These notes report only estimates from a machine-learned model of what the named methods would give, not calculations or measurements. Some random noise has been added.

Surrogate DFT-HSE06 | Ni replacing In next to Y replacing Ga in CuAu-I ordered GaInAs$_{2}$ (compositionally ordered alloy) | binding energy of the complex for neutral pair from neutral constituents (isolated defects minus complex) | 0.19 eV
For the As–Be complex (As_C–Be_Si) in 3C-SiC (F-43m, no. 216), the E_bind for neutral pair from neutral constituents (energy released on pairing) expected from surrogate DFT-HSE06 is 3.0 eV.
Note that the surrogate DFT-HSE06 neutral-state binding energy for the Sb-on-W substitution next to a single Sc atom replacing W in single-layer WSe2 is 1.1 eV.
Surrogate DFT-HSE06 E_b (neutral pair from neutral constituents, positive means attraction) for a Ru dopant on a B site neighboring an interstitial vanadium atom in zinc-blende BN: 2.2 eV.
We consider a defect pair of a bismuth-for-arsenic substitution and vanadium in an interstitial position in CuAu-I ordered In0.5Ga0.5As (P-4m2, tetragonal, ordered alloy), for which the surrogate DFT-HSE06 binding energy (positive if they attract) (between neutral defects) is 0.4 eV.
If you need the complex binding energy (neutral defects, > 0 is attractive) for the complex formed by a vacant Ga site and a Sc substitutional on Ga in CuAu-I ordered In0.5Ga0.5As (an ordered alloy), surrogate DFT-HSE06 gives 0.32 eV.
Surrogate DFT-HSE06 binding energy for the first-neighbour pair formed by substitutional H on the Se site and substitutional As on the Se site in single-layer MoSe2 (remark: all defects neutral): 1.22 eV.
As for C on O's site next to interstitial Cu in monoclinic HfO2 (P21/c), the E_b for neutral defects (isolated defects minus complex) with surrogate DFT-HSE06 comes out at about 4.1 eV.
The surrogate DFT-HSE06 prediction for the E_bind for neutral pair from neutral constituents (energy cost of separating the pair) of a La substitutional on Si adjacent to Cu at an interstitial site in 4H-carborundum is about 2.8 eV.
The Eb (neutral defects, > 0 is attractive) that surrogate DFT-HSE06 assigns to the Bi-Cr pair (Bi_{Si}–Cr_{Si}) in 4H-SiC is about 2.70 eV.
The surrogate DFT-HSE06 value of the complex binding energy (neutral defects, positive if bound) for the Al_W-Pd_i complex in 2H-tungsten(IV) selenide (P63/mmc, hexagonal) is 1.01 eV.
For the scandium–beryllium complex (Sc_i–Be_B) in cubic boron arsenide (F-43m, cubic), the association energy for neutral defects (> 0 is attractive) expected from surrogate DFT-HSE06 is about 2.7 eV.
If you need the association energy for neutral pair from neutral constituents (positive if bound) for the (C_i–Cl_i) defect complex in α-SnO (P4/nmm), surrogate DFT-HSE06 gives 0.16 eV.
